Estimated by a model fitted to DFT

1. FeNi3(111)/NbRh3(111) interface: ML-predicted r²SCAN+rVV10 W_sep 4.56 J m⁻²
2. I-42m V3S(110) on Fm-3m PbSe(100): ML-predicted r²SCAN+rVV10 (remark: this method failed a lab check: work of separation) W_sep 1.45 J m⁻²
3. ferroelectric orthorhombic ZrO2(110)/RuP2(010) interface: ML-predicted r²SCAN+rVV10 W_sep 1.41 J m⁻²
4. cubic ZrO2(111)/BaPbO3(110) interface: ML-predicted r²SCAN+rVV10 W_sep 0.86 J m⁻²
5. YPO4(100)/PtS2(0001) interface: ML-predicted r²SCAN+rVV10 W_sep 0.38 J m⁻²
6. CuAu3(110)/Ti3B4(001) interface: ML-predicted r²SCAN+rVV10 W_sep 3.77 J m⁻²
7. Mg(10-10)/FeSi2(110) interface: ML-predicted r²SCAN+rVV10 (remark: this method failed a lab check: work of separation) W_sep 2.02 J m⁻²
8. Cu(111)/Si(111) interface: ML-predicted r²SCAN+rVV10 (remark: this method failed a lab check: work of separation) W_sep 3.04 J m⁻²
9. Ir(100)/Ba2PCl(0001) interface: ML-predicted r²SCAN+rVV10 (remark: this method failed a lab check: work of separation) W_sep 1.05 J m⁻²
10. C2/m TaAs2(10-1) on F-43m BeS(111)B: ML-predicted r²SCAN+rVV10 (remark: this method failed a lab check: work of separation) W_sep 0.64 J m⁻²
11. Ru2Si(001)/bcc W(110) interface: ML-predicted r²SCAN+rVV10 W_sep 5.07 J m⁻²
12. Fm-3m K2S(110) on Fm-3m AgBr(100): ML-predicted r²SCAN+rVV10 W_sep 0.78 J m⁻²
13. LaGa2(0001)/CuAlS2(110) interface: ML-predicted r²SCAN+rVV10 (remark: this method failed a lab check: work of separation) W_sep 1.64 J m⁻²
14. WC(10-10)/FeAl6(001) interface: ML-predicted r²SCAN+rVV10 W_sep 3.53 J m⁻²
15. InSb(110)/SrSe(100) interface: ML-predicted r²SCAN+rVV10 W_sep 0.38 J m⁻²
16. SrBiO3(010)/Te2SO7(010) interface: ML-predicted r²SCAN+rVV10 W_sep 0.4 J m⁻²
17. Y3Ge5(001)/LiH(100) interface: ML-predicted r²SCAN+rVV10 (remark: this method failed a lab check: work of separation) W_sep 0.69 J m⁻²
18. Sr2GeSe4(010)/PbSe(110) interface: ML-predicted r²SCAN+rVV10 W_sep 0.64 J m⁻²
19. P63/mmc AuSn(10-11) on F-43m GaP(110): ML-predicted r²SCAN+rVV10 (remark: this method failed a lab check: work of separation) W_sep 1.01 J m⁻²
20. Th(111)/TbHg(100) interface: ML-predicted r²SCAN+rVV10 W_sep 2.45 J m⁻²
21. Fm-3m Pd(110) on Pbam Bi2Al4O9(001): ML-predicted r²SCAN+rVV10 (remark: this method failed a lab check: work of separation) W_sep 0.96 J m⁻²
22. Na(110)/Si-terminated Ti3SiC2(0001) (312 MAX type): ML-predicted r²SCAN+rVV10 (remark: this method has passed no lab check, and failed one on pairs that react) W_sep 1.37 J m⁻²
23. P6/mmm SrPd5(11-21) on Pm-3m YbPd(110): ML-predicted r²SCAN+rVV10 W_sep 2.68 J m⁻²
24. Pb(111)/TaN-terminated TaN(11−21) (ε-TaN structure): ML-predicted r²SCAN+rVV10 (remark: this method has passed no lab check, and failed one on pairs that react) W_sep 1.62 J m⁻²